The following values are all machine-learning estimates of the named functional's results, rather than calculations or measurements. Some random noise has been added.

Note on Bi substituting for O and Br on the O sublattice in adjacent positions in the BeO lattice: binding energy (separated minus paired, all defects neutral) with ML-HSE06 is about 3.0 eV.
ML-HSE06 puts the pair dissociation energy (energy needed to split the neutral pair into isolated neutral defects) for W substituting for Sn with Nb at an interstitial site as its nearest neighbour in rutile SnO2 at 0.5 eV.
Modelling a single S interstitial and As occupying one O site side by side in SnO (remark: all defects neutral) with ML-HSE06, one finds that the pair binding energy is 0.2 eV.
[ML-HSE06] The binding energy (cost of moving the two defects far apart, all species neutral) for a defect pair in SnO2 with an extra Au atom between lattice sites next to one H atom in place of a host O atom is 2.1 eV.
Our ML-HSE06 estimate of the pair stabilization energy (energy saved by combining two neutral defects into a neutral complex) for the Ta_i defect directly beside interstitial Sc in Al2O3 (R-3c) is 1.1 eV.
Checked the ML-HSE06 pair binding energy (energy of the isolated neutral defects minus that of the neutral pair) for As on the Si sublattice with a single O interstitial as its nearest neighbour in zircon, ZrSiO4 and got 3.4 eV.
